Neural-network predictions for materials that may not exist.

We ran ML-r²SCAN with HSE06 band edges on Cl replacing S in Cu$_{2}$MgSiSe$_{2}$S$_{2}$ [No. 42] (at the chemical potential limit most favorable to the defect) (remark: further charges may be stable) and found that its defect formation energy at the valence band maximum (q = 0) is 2.22 eV.
When La$_{3}$CuSiSe$_{7}$ [No. 173] is calculated with ML-r²SCAN+rVV10, the m$_{h}$* (ab plane) is 1.19 mₑ.
When ZnGa2Te2Se2 [Cccm] is calculated with ML-r²SCAN+rVV10, the estimated minimum direct band gap with spin-orbit coupling is 1.27 eV.
When Ag2CrTcO6 [P21/c] is calculated with ML-r²SCAN+U, the magnetic moment is 0.001 μ_B/atom.
When Na$_{2}$LuCr$_{4}$CoC$_{14}$ [No. 156] is calculated with ML-r²SCAN, the reflectance (λ = 550 nm) is 33.9 %.
When La3Y3Sc2Ag8S16 [P-1] is calculated with ML-r²SCAN+rVV10, the stiffness matrix element C$_{13}$ is 52 GPa.
We ran ML-r²SCAN on AcTiCN [No. 123] and found that its magnetic moment is 0.000 μ_B/atom.
We ran ML-r²SCAN+rVV10 on Y$_{4}$PtAsS$_{2}$ [No. 10] and found that its visible light transmittance of a 10 nm film is 57.1 %.
When Fe$_{4}$Si$_{2}$O$_{7}$(OH)$_{2}$ [No. 36] is calculated with ML-r²SCAN, the amorphous limit of the lattice thermal conductivity is 1.59 W m-1 K-1.
When LuNbO$_{4}$ [No. 12] is calculated with ML-r²SCAN, the highest infrared intensity among the vibrational modes is 1938 km/mol.
When Ca$_{5}$VO$_{6}$ [No. 12] is calculated with ML-r²SCAN+U, the normalized volume derivative of the magnetic moment, (V/M)(dM/dV) is 0.10.
We ran ML-r²SCAN on ZrRu$_{2}$Sc$_{2}$ [No. 139] and found that its ρ is 7.06 g cm⁻³.